## monoclinic LiSr$_4$CeHg$_4$P$_7$ (P2$_1$)
ML-r2SCAN results
cohesion energy: 3.2 eV/atom

## Ca8RhPd3 (C222)
ML-r2SCAN results
cohesion energy: 3.4 eV/atom